Estimates, from a fitted model

Columns: ML-estimated transverse sound velocity [m/s]; ML-estimated bulk modulus [GPa]; ML-estimated Debye temperature θ_D [kelvins]; ML-estimated highest Raman-active frequency [cm⁻¹]; ML-estimated heat of formation [eV/atom]
Hf3SiC2 | 3466 197 461 650 -1.0
Zn0.5Mn0.5Ga2Se4 | 2125 46.9 240 290 -0.8
Cd2SiH2O5 | 2418 76 348 2500 -1.8
Ag2Se0.9S0.1 | 1189 63 147 240 -0.12
Zn0.74Mn0.18Mg0.08Al1.791Ga0.199O4 | 4646 206 712 800 -3.0